GaN–amorphous Hf0.7Sm0.3O1.85 interface | ML-r2SCAN with hybrid band edges (remark: a learned potential made the glass; this method failed a lab check; 4f levels left out) | electron injection barrier: 1.76 eV
amorphous Mg0.7Ta0.3O1.45 on Si3Ge | ML-r2SCAN with hybrid band edges (remark: a learned potential made the glass; this method failed a lab check) | electron injection barrier: 1.79 eV
amorphous Ga2O3 on In2AsP | ML-r2SCAN with hybrid band edges (remark: a learned potential made the glass; this method failed a lab check) | electron injection barrier: 0.82 eV
monolayer WS2–amorphous Ti0.8B0.2O1.9 interface | ML-r2SCAN with hybrid band edges (remark: a learned potential made the glass; this method failed a lab check) | electron injection barrier: 0.14 eV
amorphous TaYO4 on SiGe3 | ML-r2SCAN with hybrid band edges (remark: a learned potential made the glass; this method failed a lab check) | electron injection barrier: 1.89 eV
monolayer MoTe2–amorphous Hf0.7Sc0.3O1.85 interface | ML-r2SCAN with hybrid band edges (remark: a learned potential made the glass; this method failed a lab check) | electron injection barrier: 1.93 eV
4H-SiC–amorphous Ho2Zr2O7 interface | ML-r2SCAN with hybrid band edges (remark: a learned potential made the glass; this method failed a lab check; 4f levels left out) | electron injection barrier: 0.25 eV
amorphous Hf0.7Lu0.3O1.85 on InGaAs2 | ML-r2SCAN with hybrid band edges (remark: a learned potential made the glass; this method failed a lab check) | electron injection barrier: 2.91 eV
4H-SiC–amorphous Sr0.6B0.4O0.73N0.31 interface | ML-r2SCAN with hybrid band edges (remark: a learned potential made the glass; this method failed a lab check) | electron injection barrier: -0.05 eV
Ga2AsSb–amorphous Ti0.7Nb0.3O2.15 interface | ML-r2SCAN with hybrid band edges (remark: a learned potential made the glass; this method failed a lab check) | electron injection barrier: 1.01 eV
InGaAs2–amorphous La2Si2O7 interface | ML-r2SCAN with hybrid band edges (remark: a learned potential made the glass; this method failed a lab check) | electron injection barrier: 3.60 eV
Ge–amorphous AlNO4 interface | ML-r2SCAN with hybrid band edges (remark: a learned potential made the glass; this method failed a lab check) | electron injection barrier: 2.99 eV
amorphous Ti0.7Al0.3O1.85 on 4H-SiC | ML-r2SCAN with hybrid band edges (remark: a learned potential made the glass; this method failed a lab check) | electron injection barrier: -0.23 eV
GaN–amorphous P2Mg2O7 interface | ML-r2SCAN with hybrid band edges (remark: a learned potential made the glass; this method failed a lab check) | electron injection barrier: 3.76 eV
SiGe–amorphous Si2Y2O7 interface | ML-r2SCAN with hybrid band edges (remark: a learned potential made the glass; this method failed a lab check) | electron injection barrier: 2.68 eV
GaN–amorphous Ti0.9Lu0.1O1.95 interface | ML-r2SCAN with hybrid band edges (remark: a learned potential made the glass; this method failed a lab check) | electron injection barrier: 0.64 eV
GaN–amorphous Hf2B2O7 interface | ML-r2SCAN with hybrid band edges (remark: a learned potential made the glass; this method failed a lab check) | electron injection barrier: 2.82 eV
4H-SiC–amorphous Ga0.7Ba0.3O1.35 interface | ML-r2SCAN with hybrid band edges (remark: a learned potential made the glass; this method failed a lab check) | electron injection barrier: -0.38 eV
4H-SiC–amorphous Si0.6Hf0.4O1.45N0.36 interface | ML-r2SCAN with hybrid band edges (remark: a learned potential made the glass; this method failed a lab check) | electron injection barrier: 1.61 eV
amorphous GeO2 on Ga2AsSb | ML-r2SCAN with hybrid band edges (remark: a learned potential made the glass; this method failed a lab check) | electron injection barrier: 1.26 eV
monolayer MoSe2–amorphous SixHf1−xO2 (x = 0.8) interface | ML-r2SCAN with hybrid band edges (remark: a learned potential made the glass; this method failed a lab check) | electron injection barrier: 2.48 eV
monolayer WSe2–amorphous Si0.7Mg0.3O1.7 interface | ML-r2SCAN with hybrid band edges (remark: a learned potential made the glass; this method failed a lab check) | electron injection barrier: 2.09 eV
amorphous TaLuO4 on GaSb | ML-r2SCAN with hybrid band edges (remark: a learned potential made the glass; this method failed a lab check) | electron injection barrier: 1.93 eV
4H-SiC–amorphous La0.8P0.2O1.7 interface | ML-r2SCAN with hybrid band edges (remark: a learned potential made the glass; this method failed a lab check) | electron injection barrier: 1.13 eV
GaN–amorphous Ca0.6Hf0.4O1.4 interface | ML-r2SCAN with hybrid band edges (remark: a learned potential made the glass; this method failed a lab check) | electron injection barrier: 1.63 eV
3C-SiC–amorphous Pr2O3 interface | ML-r2SCAN with hybrid band edges (remark: a learned potential made the glass; this method failed a lab check; 4f levels left out) | electron injection barrier: 2.55 eV
GaN–amorphous Be0.8Hf0.2O1.2 interface | ML-r2SCAN with hybrid band edges (remark: a learned potential made the glass; this method failed a lab check) | electron injection barrier: 2.61 eV
GaN–amorphous Nb0.8Ti0.2O2.06N0.23 interface | ML-r2SCAN with hybrid band edges (remark: a learned potential made the glass; this method failed a lab check) | electron injection barrier: 0.55 eV
monolayer WS2–amorphous Ta2O5 interface | ML-r2SCAN with hybrid band edges (remark: a learned potential made the glass; this method failed a lab check) | electron injection barrier: 0.65 eV
Si–amorphous Ta0.8Si0.2O1.46N0.63 interface | ML-r2SCAN with hybrid band edges (remark: a learned potential made the glass; this method failed a lab check) | electron injection barrier: 0.34 eV
amorphous Si0.7Sr0.3O1.7 on Ge | ML-r2SCAN with hybrid band edges (remark: a learned potential made the glass; this method failed a lab check) | electron injection barrier: 3.57 eV
Si–amorphous Rh0.7Ga0.3O1.5 interface | ML-r2SCAN with hybrid band edges (remark: a learned potential made the glass; this method failed a lab check) | electron injection barrier: 0.46 eV